Surrogate-model predictions

Crystal; Space group; Case; Theory; Remark; Result
rhombohedral LaAlO3; -; Be_La-Ni_La pair; estimated HSE06; shallow levels aren't counted; transition level below conduction band (0/-1) 4.28 eV
Sc2O3; Ia-3; Co(i) in charge state +1, bixbyite; ML-predicted r2SCAN; -; migration barrier 1.34 eV